Machine-learning estimates, not calculations

According to ML-estimated r2SCAN+rVV10, HfSe2(0001) covered by LaRh(001) (remark: this method failed a lab check: work of separation) has a work of separation of 1.09 J/m².

According to ML-estimated r2SCAN+rVV10, TiAl(101) on In2O3(11−20) (corundum structure) (remark: this method failed a lab check: a work of adhesion's change between two substrates) has a work of separation of 3.26 J/m².

At the ML-estimated r2SCAN+rVV10 level, Si(111) covered by PaN(111) (remark: this method failed a lab check: work of separation) shows a work of separation of 3.12 J/m².

According to ML-estimated r2SCAN+rVV10, Na2O(111) covered by ScRh3(100) (remark: this method failed a lab check: work of separation) has a work of separation of 0.66 J/m².

At the ML-estimated r2SCAN+rVV10 level, Ti5Si3(10-10) covered by MoB(001) shows a work of separation of 4.63 J/m².

At the ML-estimated r2SCAN+rVV10 level, AgMg(110)/fluorite-structured CdF2(110) (remark: this method failed a lab check: a work of adhesion's change between two substrates) shows a work of separation of 1.98 J/m².

At the ML-estimated r2SCAN+rVV10 level, Pd3Te2(021) covered by YSi(010) shows a work of separation of 2.74 J/m².

At the ML-estimated r2SCAN+rVV10 level, WB(001) covered by cubic TaN(100) shows a work of separation of 4.49 J/m².